Estimated by a model fitted to DFT

When Re on Ga's site next to interstitial Ga in alpha-GaN is calculated with ML-estimated HSE06 (remark: shallow levels aren't counted), the transition level above valence band (+5/+4) is 0.18 eV. We ran surrogate HSE06 on Hf_int, q = 0 in SiC (3C) and found that its migration enthalpy is 1.71 eV. We ran ML-estimated HSE06 on one S atom in place of a host O atom adjacent to a single Cl interstitial in rutile TiO2 and found that its binding energy (positive if they attract) (S_O(+4) + Cl_i(+1) → S_O–Cl_i(+5)) is 0.34 eV. We ran ML-HSE06 on the Al_Ga-Ta_Ga pair in β-Ga2O3 and found that its charge-conserving binding energy for Al_Ga(0) + Ta_Ga(+2) → Al_Ga–Ta_Ga(+2) is 0.03 eV.